Compound	Space group	Functional	Q_LSP (−ε′/ε″) at 633 nm
MgCa2LaNi	P4/mmm	ML-DFT-r2SCAN	0.44
Ca2Au3Bi2	Pm	ML-DFT-r2SCAN	0.06
SrNi6Zn4	P-6m2	ML-DFT-r2SCAN	0.47
Ti2WPd	P4/mmm	ML-DFT-r2SCAN	0.12
Ba2Ca2Zn3In4CuPd7	Cm	ML-DFT-r2SCAN	0.85
Sc6Ir5Bi	Cmmm	ML-DFT-r2SCAN	0.42
Dy2ErFe3Rh2Au	P-62m	ML-DFT-r2SCAN	0.10
Mg3Li4	I4/mmm	ML-DFT-r2SCAN	2.20
RhPt4Au2	I4/mmm	ML-DFT-r2SCAN	0.81
Sr2MgAg3Ga4	P-4m2	ML-DFT-r2SCAN	1.38
Hf4AuInC2	P-6m2	ML-DFT-r2SCAN	0.08
Fe3As4P4Pt3	P4mm	ML-r²SCAN+rVV10	0.05
Co9ReGe3	Pnma	ML-DFT-r2SCAN	0.12
Pt3Cu3Ga2	Pmmm	ML-DFT-r2SCAN	0.32
Sr18Bi3Pt5Au10	Immm	ML-DFT-r2SCAN	0.10
Sc3Sb4Pd4	Immm	ML-DFT-r2SCAN	0.00
Mg15Ti	P-6m2	ML-DFT-r2SCAN	1.61
Fe5Ga2	Ibam	ML-DFT-r2SCAN	0.26
KZr5Te10	P-1	ML-r²SCAN+rVV10	0.04
Ba2LaAl3Sn4	P-4m2	ML-DFT-r2SCAN	0.02
InNi6Al5	P-62m	ML-DFT-r2SCAN	0.08
NaPr6CuSn13	P4/mmm	ML-DFT-r2SCAN	0.27
YTh3Tl3SbO2	P-3m1	ML-DFT-r2SCAN	0.06
Ba6RhGa	Amm2	ML-DFT-r2SCAN	0.39
TaAu	P4/mmm	ML-DFT-r2SCAN	0.23
Ca3Mn2In3	C2/m	ML-DFT-r2SCAN	0.48
Mg3Pd2Sn3	Cmcm	ML-DFT-r2SCAN	0.22
Ti2CoPt9	P4/mmm	ML-DFT-r2SCAN	0.02
Li2CoGa	I-4m2	ML-DFT-r2SCAN	0.48
Pd6BAl	Cmmm	ML-DFT-r2SCAN	0.30
Co3RuAl4	P4/mmm	ML-DFT-r2SCAN	0.08
BaBiPt2In	I-4m2	ML-DFT-r2SCAN	0.43